Every entry in this file is a machine-learned estimate of what the listed functional would return, not a calculated or measured result. Some random noise has been added.

For Co substituting for B paired with interstitial Ag at nearest-neighbour distance in bulk hexagonal BN, the surrogate HSE06 defect binding energy (pair and separate parts all uncharged, positive means bound) is 2.5 eV.
For LaAlO3 containing a single In atom replacing Al and the O monovacancy as nearest neighbours, the pair binding strength (energy by which the neutral pair lies below its separate neutral constituents) expected from surrogate HSE06 is 1.0 eV.
In this work, the binding energy (cost of moving the two defects far apart, all species neutral) for the 1NN complex of a substitutional Nb atom with an interstitial Na atom in diamond at the surrogate HSE06 level is about 1.8 eV.
Turning to substitutional Re next to the Al interstitial in diamond, the surrogate HSE06 neutral-state binding energy amounts to 4.1 eV.
Checked the surrogate HSE06 association energy (energy released on pairing, with all species neutral) for litharge-type SnO containing an interstitial Cl atom and Mn substituting for Sn as nearest neighbours and got 1.6 eV.
We consider cuprite Cu2O containing H at a site normally held by O and S substituting for O as nearest neighbours, for which the surrogate HSE06 pair stabilization energy (energy saved by combining two neutral defects into a neutral complex) is 0.20 eV.
For reference, the surrogate HSE06 pair binding energy for one Ti atom in an interstitial position adjacent to Sr occupying one Cd site in zinc-blende CdTe (remark: all defects neutral) is 0.4 eV.
Evaluating the neutral binding energy (referenced to the two isolated neutral defects, positive if pairing is favoured) for the Mo_i defect directly beside the Bi-on-O substitution in SnO2 (P42/mnm) with surrogate HSE06 gives about 0.9 eV.
The pair binding energy obtained with surrogate HSE06 for an interstitial Fe atom immediately neighbouring a single Sc interstitial in HfO2 (Pca21) (remark: all defects neutral) is 0.7 eV.
Modelling the 1NN complex of a single N interstitial with interstitial Ta in 3C-SiC with surrogate HSE06, one finds that the defect binding energy (pair and separate parts all uncharged, positive means bound) is about 2.4 eV.
